{"formula": "rubidium lutetium plutonium telluride Rb2LuPuTe4", "sg": "P2/m, no. 10", "xc": "ML-r2SCAN+rVV10", "electron effective mass [m₀]": 12.3}
{"formula": "Li2AuAsS4", "sg": "P21/m, no. 11", "xc": "ML-r2SCAN+rVV10", "electron effective mass [m₀]": 0.43}
{"formula": "Sr4SnGeTe3Se3", "sg": "P-1", "xc": "ML-r2SCAN+rVV10", "electron effective mass [m₀]": 0.41}
{"formula": "radium vanadium oxide Ra3V2O8", "sg": "R-3m, no. 166", "xc": "ML-r2SCAN meta-GGA", "electron effective mass [m₀]": 2.65}